compound & method & remark & estimated optical band gap Eg from the Tauc plot [eV] \\
\hline
amorphous Ti37La30Si18Hf15 oxide & ML-r2SCAN with HSE06's shift & a learned potential made the glass; this method failed a lab check & 4.49 \\
amorphous La53Y47 oxide & ML-r2SCAN with HSE06's shift & a learned potential made the glass; this method failed a lab check & 5.04 \\